Task: estimate the ML-r²SCAN result for amorphous SiO<sub>2</sub>/HfO<sub>2</sub> with a mixed-oxide dipole layer (75% Nb, 25% Pb) (remark: a learned potential made the glass; this method failed a lab check; the HfO2 is largely crystalline).
Answer: ΔV<sub>T</sub> -0.364 V

Task: estimate the ML-r²SCAN result for amorphous SiO2/HfO2 with an oxide layer of 50% Ta and 50% Te (remark: a learned potential made the glass; this method failed a lab check; the HfO2 is largely crystalline).
Answer: ΔV<sub>T</sub> -0.670 V

Task: estimate the ML-r²SCAN result for amorphous SiO<sub>2</sub>/HfO<sub>2</sub> with a mixed-oxide dipole layer (50% Ca, 50% Sm) (remark: a learned potential made the glass; this method failed a lab check; the HfO2 is largely crystalline).
Answer: ΔV<sub>T</sub> -0.722 V

Task: estimate the ML-r²SCAN result for amorphous SiO<sub>2</sub>/HfO<sub>2</sub> with a mixed-oxide dipole layer (75% B, 25% Na) (remark: a learned potential made the glass; this method failed a lab check; the HfO2 is largely crystalline).
Answer: ΔV<sub>T</sub> -0.791 V